Surrogate-model predictions

surrogate HSE06 run on theta-Al2O3, single Ga atom replacing Al and Cl at an interstitial site side by side finished: binding energy for E_F pinned at the conduction band's bottom = 0.3 eV